Properties predicted by machine learning for real and hypothetical materials (not calculations).

Within ML-r²SCAN, the amorphous HfO2–Mo3Sn interface, with 4.5 O/nm² at the interface (remark: a learned potential made the glass; this method failed a lab check) is found to have an effective work function of 4.46 eV.
Within ML-r²SCAN, the amorphous HfO2–largely disordered Zn3Nb interface, with 4.5 O/nm² at the interface (remark: a learned potential made the glass; this method failed a lab check) is found to have an effective work function of 4.35 eV.